Crystal  Symmetry  Theory  R at λ = 550 nm [%]
Ni2PtLa2  C2/m  ML-r2SCAN  52.9
La₂C₂Au  #15  ML-r2SCAN  41.3
Tb4Ir7K6  Im-3m  ML-r2SCAN  45.1
Sr9ZnIn3Ag5Pd2  P63/mmc  ML-r2SCAN  59.8
Ti₄AgIn₃  #139  ML-r2SCAN  49.0
Sc₂HfZrP₄  #10  ML-r2SCAN  35.4
MgPt9Sb2  Pmm2  ML-r2SCAN  61.2
GaSb2  I4/mcm  ML-r2SCAN  69.1
Sc3Mn2In3  P-62m  ML-r2SCAN  50.5
Ti₆V₂IrPd  #221  ML-r2SCAN  56.2
Mg₃Zr  #63  ML-r2SCAN  62.0
Ni4Au2Zn3  C2/m  ML-r2SCAN  57.1
CaAu₈Zn₄  #139  ML-r2SCAN  77.2
YAsSe  #8  ML-r2SCAN+rVV10  38.6
Hf₂Al₃Si₂  #12  ML-r2SCAN  54.4
CaSnRhSi₂  #119  ML-r2SCAN  50.5
V6RuRh  Cmmm  ML-r2SCAN  62.1
In₆CoNi₁₀Ge₁₀Os₃Pb  #156  ML-r2SCAN  51.5
Sc12Ag10Ir2PtRh8  P4mm  ML-r2SCAN  47.6
TaMn₅Pd₄  #123  ML-r2SCAN  55.4
CaAu₈Al₄  #139  ML-r2SCAN  70.1
Ca₆Al₁₅Co₂₁Rh₁₄  #160  ML-r2SCAN  56.7
Pb4BiTe2As  P1  ML-r2SCAN+rVV10  66.8
Y₁₂GaCo₅  #71  ML-r2SCAN  53.3